Estimates for ideal, clean interfaces

With estimated r2SCAN+rVV10, we obtain for the Cu(110) [Fm-3m]/YNiSb(100) [F-43m] interface (remark: this method failed a lab check: work of separation) a work of separation of 2.44 J/m². Calculations on Ce(001) deposited on Al-terminated γ-LiAlO2-structured LiAlO2(101) with estimated r2SCAN+rVV10 (remark: this method failed a lab check: a work of adhesion's change between two substrates) yield a work of separation of 2.25 J/m². Calculations on the Fe(110) [Im-3m]/LaSeF(0001) [P63/mmc] interface with estimated r2SCAN+rVV10 (remark: this method failed a lab check: work of separation) yield a work of separation of 0.97 J/m². With estimated r2SCAN+rVV10, we obtain for the RuAl(110) [Pm-3m]/Ti2AlN(0001) [P63/mmc] interface a work of separation of 5.28 J/m². With estimated r2SCAN+rVV10, we obtain for the Ti3SiC2(0001) [P63/mmc]/Sr2Sn(001) [Pnma] interface (remark: this method failed a lab check: work of separation) a work of separation of 1.75 J/m². With estimated r2SCAN+rVV10, we obtain for I4/m Ta4N5(100) on P63mc BeO(11-20) (remark: this method failed a lab check: work of separation) a work of separation of 1.33 J/m². With estimated r2SCAN+rVV10, we obtain for the TaRu(110) [P4/mmm]/Mo3Si(100) [Pm-3n] interface a work of separation of 4.97 J/m². Calculations on the Mo(110) [Im-3m]/CaNb2O4(010) [Pbcm] interface with estimated r2SCAN+rVV10 (remark: this method failed a lab check: work of separation) yield a work of separation of 1.37 J/m².